Machine-learning estimates, not calculations

We ran ML-estimated r²SCAN+rVV10 on the PuBr3-type DyCl<sub>3</sub>(010)/hexagonal SrCuAs(10-12) interface and found that its interfacial work of separation is 0.65 J/m². We ran ML-estimated r²SCAN+rVV10 on Nb(110) on a WO<sub>3</sub>(−101) substrate (remark: this method failed a lab check: a work of adhesion's change between two substrates) and found that its interfacial work of separation is 1.88 J/m². When the cubic YbHg(100)/orthorhombic HfSi(210) interface is calculated with ML-estimated r²SCAN+rVV10, the interfacial work of separation is 2.07 J/m². We ran ML-estimated r²SCAN+rVV10 on Fm-3m NdSe(100) on Im-3m Ir3Ge7(100) and found that its interfacial work of separation is 1.76 J/m². We ran ML-estimated r²SCAN+rVV10 on I4/mcm Hf2Ge(112) on Fd-3m LaRh2(111) and found that its interfacial work of separation is 3.89 J/m². We ran ML-estimated r²SCAN+rVV10 on the hexagonal BaAgSb(10-12)/orthorhombic PbBr<sub>2</sub>(101) interface and found that its interfacial work of separation is 0.85 J/m². When the triclinic Bi<sub>4</sub>O<sub>7</sub>(010)/cubic KMgF<sub>3</sub>(100) interface is calculated with ML-estimated r²SCAN+rVV10, the interfacial work of separation is 0.27 J/m². When the cubic ScSe(100)/monoclinic NbTe<sub>2</sub>(20-1) interface is calculated with ML-estimated r²SCAN+rVV10, the interfacial work of separation is 0.77 J/m².